Calculated results with some random noise added

Pt, Pt-vacancy-assisted migration of Pt-site Au by approximate DFT (r2SCAN) => migration barrier in all three dimensions 1.2 eV
ZrHfO₄ [#7], interstitial Ge diffusion, ordered ferroelectric, charge state 0 by approximate hybrid DFT (HSE06) => migration barrier along [0 0 1] 0.82 eV
La₂O₃ [#164], interstitial Mo diffusion, hexagonal, charge state +6 by approximate DFT (r2SCAN) => migration barrier in the (0 0 1) plane 1.35 eV
Al₂O₃ [#12], Al-vacancy-assisted migration of Al-site Y, θ-phase, charge state -3 by approximate hybrid DFT (HSE06) => migration barrier along [0 1 0] 2.72 eV
AlAs, interstitial Pd diffusion, charge state 0 by approximate DFT (r2SCAN) (remark: The lowest form's or the saddle's largest moves, in the smaller cell and then in HSE06, add up to over 0.8 Å, so HSE06's value is less sure) => migration barrier in all three dimensions 0.28 eV
ZrSiO₄ [#141], interstitial B diffusion, zircon-type, charge state +3 by approximate DFT (r2SCAN) => migration barrier along [0 0 1] 0.34 eV
BN [#194], interstitial H diffusion, hexagonal, charge state +1 by approximate DFT (r2SCAN) => migration barrier in the (0 0 1) plane 0.56 eV
Si, interstitial Zn diffusion, charge state +2 by approximate DFT (r2SCAN) => migration barrier in all three dimensions 0.25 eV
GaSb, Ga-vacancy-assisted migration of Ga-site Be, charge state -4 by approximate hybrid DFT (HSE06) (remark: The guest and the vacancy have formal charges of one sign, so they may repel, and be kept together only by the definition) => migration barrier in all three dimensions 2.15 eV
TiSi₂ [#70], Ti-vacancy-assisted migration of Ti-site Co, C54 by approximate DFT (r2SCAN) (remark: The search reached its limit of time before it had tried every likely hop, so a lower path is likelier than usual) => migration barrier along [1 1̄ 0] 3.85 eV
GeO₂ [#152], interstitial Al diffusion, α-quartz, charge state +3 by approximate DFT (r2SCAN) => migration barrier along [0 0 1] 0.81 eV
Ag, Ag-vacancy-assisted migration of Ag-site Zn by approximate DFT (r2SCAN) => migration barrier in all three dimensions 0.4 eV
TaLiO₃ [#161], interstitial C diffusion, rhombohedral, charge state +4 by approximate hybrid DFT (HSE06) (remark: In r2SCAN a form with the displaced host atom further from the guest, or the host further rearranged, lies up to 0.2 eV below the lowest compact form) => migration barrier in all three dimensions 1.75 eV
MgO, interstitial Pd diffusion, charge state 0 by approximate hybrid DFT (HSE06) => migration barrier in all three dimensions 0.52 eV
ZnO, O-vacancy-assisted migration of O-site C, charge state 0 by approximate hybrid DFT (HSE06) => migration barrier in all three dimensions 2.06 eV
HfO₂ [#29], interstitial Co diffusion, polar orthorhombic, charge state +3 by approximate DFT (r2SCAN) (remark: At the highest saddle the closed shell isn't the lowest electronic state; If the spin changes on the way, to 4 unpaired electrons, the barrier in r2SCAN could be as low as 2.86 eV; If the spin changes on the way, to 4 unpaired electrons, the barrier in HSE06 could be as low as 2.84 eV; If the spin changes on the way, to 2 unpaired electrons, the barrier in r2SCAN in the smaller cell could be as low as 3.11 eV) => migration barrier along [0 0 1] 3.18 eV